Estimates, from a fitted model

Columns: ML-estimated bandgap [electron-volts]; ML-estimated melting point T_m [K]; ML-estimated formation enthalpy [eV atom⁻¹]; ML-estimated Knoop hardness [GPa]
Ga0.9Sb1.1Te0.15: 0.61 858 -0.22 3.7
Li2P3Se6: 2.0 685 -0.50 1.2
Ca₀.₉₆Sr₀.₀₄Mg₂N₂: 3.2 1733 -1.0 7.3
Mg₂HSi₅O₄: 2.2 1254 -1.5 7.5
Ga4H9Cl2Si: 4.9 340 -0.28 1.5
Cd0.1Zn0.9S: 3.4 1731 -1.0 2.0
CsSb₀.₉₈Bi₀.₀₂Te₂: 0.40 895 -0.58 0.72
PIrO₄: 2.6 1327 -1.7 13